Formula, Symmetry, System, Method, Remark, Result
largely disordered MgZr/a-HfSiO4 stack, -, -, ML-r2SCAN meta-GGA, a learned potential made the glass; this method failed a lab check, "effective gate work function φm,eff 3.72 eV"
amorphous Hf0.66Ti0.34O2, -, -, ML-r²SCAN+rVV10, a learned potential made the glass, Young's modulus of elasticity 142 GPa
Sr2AgP (strontium silver phosphide), Cmcm, -, ML-r²SCAN+rVV10, -, predicted band gap Eg 0.00 eV
tetragonal MoSi2(101)/cubic SrF2(111) Schottky contact, -, -, ML-r²SCAN+rVV10 with HSE06 band edges, this method failed a lab check, electron Schottky barrier 3.14 eV
ZnSiN2, Pna2_1, oxygen-for-nitrogen substitution, ML-r²SCAN with HSE06 band edges, further charges may be stable, E(+/0) - E_VBM 4.59 eV
"In0.5Al0.1875Ga0.3125As/GaAs0.6875Sb0.3125 heterojunction, strained to InP (001)", -, -, ML-HSE06+SOC, this method failed a lab check, CBO (GaAs0.6875Sb0.3125 − In0.5Al0.1875Ga0.3125As) 0.13 eV
Cs5AuO5C, Pmm2, -, ML-r²SCAN+rVV10, -, predicted band gap Eg 1.31 eV
monoclinic ZrTe3(001)/cubic MgAl2O4(100) Schottky contact, -, -, ML-r²SCAN+rVV10 with HSE06 band edges, this method failed a lab check, electron Schottky barrier 3.16 eV
TlSe (thallium selenide), R3m, -, ML-HSE06+D3, -, formation energy -0.26 eV/atom
amorphous In0.13Ge0.28Te0.11S0.48, -, -, ML-r²SCAN+rVV10, a learned potential made the glass, Young's modulus of elasticity 30.1 GPa
Fe3Ge on N-terminated diamond(001), -, -, ML-r²SCAN with HSE06 band edges, this method failed a lab check, electron Schottky barrier 3.15 eV
Ag(001) on YF3(111) (β-YF3 structure), -, -, ML-r²SCAN+rVV10 with HSE06 band edges, -, electron Schottky barrier 4.05 eV
"tetragonal Sr2Nb5O9(001)/tetragonal TiAl3(112) interface, lattice match 2", -, -, ML-r²SCAN+rVV10, this method failed a lab check, work of interfacial separation 1.53 J/m^2
Li2MgFeO4 (lithium magnesium iron oxide), P2/c, -, ML-r²SCAN+U, -, me* 3.6 m0
In2Ge2O7, Fd-3m, "Co on Ge's site, in the growth that favours it most", ML-r²SCAN with HSE06 band edges, further charges may be stable, ΔHf (EF = E_VBM + Eg/2) 1.17 eV
amorphous Al0.93Mg0.07O1.47, -, -, ML-r²SCAN+rVV10, a learned potential made the glass, formation energy -3.21 eV/atom